Every entry in this file is a machine-learned estimate of what the listed functional would return, not a calculated or measured result. Some random noise has been added.

With exchange and correlation described by estimated r²SCAN, the dopant segregation energy for substitutional Ga at the buried interface of NbPt2 (relaxed from COD 1523673)-covered Si(110) (remark: an idealized interface) is -0.92 eV.
We report the estimated r²SCAN segregation energy (minimum dopant energy over interface sites minus its energy within the semiconductor) for one Mg atom in place of a host Ge atom at the plane of contact between Yb (fcc) and Ge(111) (remark: an idealized interface) as -1.1 eV.
[estimated r²SCAN] The segregation energy (dopant energy at the best interface site minus that inside the semiconductor) for an interface between ScNiSi and Si(111) containing the Mg_Si substitutional defect (remark: an idealized interface) is about -1.6 eV.
Estimated r²SCAN puts the dopant segregation energy (best interface site relative to the semiconductor interior, negative if the interface is preferred) for Sn substituting for Ge at the interface of Ge(111) with an overlayer of Cr3Ge (A15) (remark: an idealized interface) at -0.5 eV.
Estimated r²SCAN predicts the interface segregation energy (referenced to the dopant inside the semiconductor, negative if the best interface site attracts it) for an extra N atom between lattice sites at the interface of Ta2B on Si(100) (remark: an idealized interface) to be about -1.11 eV.
Our estimated r²SCAN estimate of the dopant segregation energy (best interface site relative to the semiconductor interior, negative if the interface is preferred) for the TaGe2/Si(110) heterointerface hosting a substitutional B atom (remark: an idealized interface) is -0.6 eV.
System: the Ga-on-Si substitution at the plane of contact between TiGa3 and Si(100) (remark: an idealized interface); functional: estimated r²SCAN; interfacial segregation energy: -0.7 eV.
For one W atom in an interstitial position at the plane of contact between Cu (fcc) and Ge(110) (remark: an idealized interface), the segregation energy (minimum dopant energy over interface sites minus its energy within the semiconductor) at the estimated r²SCAN level of theory is -2.4 eV.
Within the estimated r²SCAN approximation, the segregation energy (energy change on moving the dopant from inside the semiconductor to its most stable interface site) for an interface between Sc5Si3 (Mn5Si3 type) and Si(111) containing an interstitial Pd atom (remark: an idealized interface) takes the value about -1.96 eV.
If estimated r²SCAN is used for In at a site normally held by Ge at the interface of Y3Si5 on Ge(100) (remark: an idealized interface), the resulting interface segregation energy is about -1.14 eV.
The estimated r²SCAN result for the best-site segregation energy (interface minus semiconductor interior) of a single Hf interstitial at an interface site in the V2C (relaxed from COD 1533881)/Si(100) stack (remark: an idealized interface) is -3.12 eV.
Estimated r²SCAN | Se at a site normally held by Si at the interface of Nb3Ge on Si(100) (remark: an idealized interface) | interfacial dopant segregation energy | about -1.79 eV
Within the estimated r²SCAN approximation, the interfacial segregation energy for the HfMo2/Si(110) heterointerface hosting the Mg-on-Si substitution (remark: an idealized interface) takes the value -4.1 eV.
For one P atom in place of a host Si atom placed at the Nb3Ga2 (relaxed from COD 1523839)-on-Si(110) interface (remark: an idealized interface), the segregation energy per dopant atom at the estimated r²SCAN level of theory is -1.12 eV.
The short answer is that the estimated r²SCAN dopant segregation energy for interstitial Li at the ZrGe/Si(100) interface (remark: an idealized interface) is -1.2 eV.
